# Output of a DFT surrogate for materials that may not exist (not first-principles results)

ML-r2SCAN gives BaCo2Ge2 in I4/mmm a predicted band gap of 0.0 eV.

ML-r2SCAN predicts that Zn2GaSiPt2 in I4132 has a predicted band gap of 0.0 eV.